Learned estimates of DFT results for possibly hypothetical materials (not simulated directly):

According to ML-r²SCAN with HSE06 band edges, a missing N atom in CdSiN₂ (space group Pna2₁, #33) (remark: further charges may be stable) has an ε(0/+) − E_v of 2.9 eV.
According to ML-HSE, As on the Si site in Mg₂Si (dimagnesium silicide) (space group Fm3̄m, #225) (remark: further charges may be stable) has an ε(0/+) − E_v of 0.6 eV.
According to ML-HSE, antisite N on the Sc sublattice in ScN (scandium mononitride) (space group P6₃mc, #186) (remark: further charges may be stable) has an ε(0/+) − E_v of 1.4 eV.
According to ML-HSE, Sn on In's site in In3AlSb4 (space group P-43m) (remark: further charges may be stable) has an ε(0/+) − E_v of 0.9 eV.
At the ML-r²SCAN with HSE06 band edges level, a Hf self-interstitial in SnHfO₄ (space group P2₁, #4) (remark: further charges may be stable) shows an ε(0/+) − E_v of 3.9 eV.
According to ML-r²SCAN+rVV10 with HSE06 band edges, F on the Se site in CdSe (cadmium(II) selenide) (space group P6₃mc, #186) (remark: further charges may be stable) has an ε(0/+) − E_v of 1.5 eV.
At the ML-HSE level, Cr on the Zn site in ordered Zn₀.₅Hg₀.₅Te (space group I4̄2d, #122) (remark: further charges may be stable) shows an ε(0/+) − E_v of 0.1 eV.
According to ML-DD-RSH-CAM, antisite Bi on the O sublattice in BiInO₃ (bismuth indate) (space group P2₁/m, #11) (remark: further charges may be stable) has an ε(0/+) − E_v of 2.4 eV.
At the ML-r²SCAN+rVV10 with HSE06 band edges level, Br on the Se site in SnZnAg₂Se₂S₂ (space group C2, #5) (remark: further charges may be stable) shows an ε(0/+) − E_v of 1.1 eV.
According to ML-DD-RSH-CAM, Ge on the In site in In₂Zn₃S₆ (space group R3, #146) (remark: further charges may be stable) has an ε(0/+) − E_v of 2.5 eV.
At the ML-DD-RSH-CAM level, a missing K atom in Bi₃TlMn₂Na₃K₃ (space group P4/nmm, #129) (remark: further charges may be stable) shows an ε(0/+) − E_v of 0.0 eV.
At the ML-DD-RSH-CAM level, Ce on the Ga site in Ga₂Ru (space group Fddd, #70) (remark: further charges may be stable) shows an ε(0/+) − E_v of 0.2 eV.
At the ML-r²SCAN with HSE06 band edges level, Pm on the Ca site in Ca₂Sb₂O₇ (calcium pyroantimonate) (space group Imma, #74) (remark: further charges may be stable; 4f levels left out) shows an ε(0/+) − E_v of 3.7 eV.
According to ML-r²SCAN with HSE06 band edges, Zn on the Pr site in aragonite-type praseodymium orthoborate (remark: further charges may be stable; 4f levels left out) has an ε(0/+) − E_v of 0.8 eV.
At the ML-r²SCAN with HSE06 band edges level, Zr on the La site in ZnLa₂BaO₅ (space group I4/mcm, #140) (remark: further charges may be stable) shows an ε(0/+) − E_v of 4.1 eV.
At the ML-r²SCAN with HSE06 band edges level, Y on the Cd site in ordered Mg₀.₂₅Cd₀.₇₅O (space group P4̄3m, #215) (remark: further charges may be stable) shows an ε(0/+) − E_v of 1.8 eV.